Output of a DFT surrogate for known or invented materials.

Ba-Ag-Sc-In compound Ba2Ag3ScIn4 in P-4m2, tetragonal / ML-r2SCAN / highest plasma frequency 4.05 eV
B6Co3Cr3Ge2Hf6 in Pmn21, orthorhombic / ML-r2SCAN / density 10.9 g/cm³
Ti-V-Re-Os compound TiVReOs in R3m, rhombohedral / ML-r2SCAN / permittivity at 633 nm (ε2) 39.5
Y-Zr-Re-Os compound YZrRe2Os2 in Cmc21, orthorhombic / ML-r2SCAN / interband ε2 (1 eV) 46.4
Li-Zn compound Li3Zn in Pm-3m, cubic / ML-r2SCAN / interband ε2 (1.5 eV) 5.23
MgSc2O4 (magnesium scandium oxide) in P-42m, tetragonal / ML-r2SCAN+rVV10 and r2SCAN / largest longitudinal e 0.13 C/m²
CaMgNi2P2 (calcium magnesium nickel phosphide) in Pmc21, orthorhombic / ML-r2SCAN / estimated band gap with spin-orbit coupling 0.01 eV
CaBi2O6 (calcium bismuth oxide) in P42/mnm, tetragonal / ML-HSE06 / net moment 0.000 μB per atom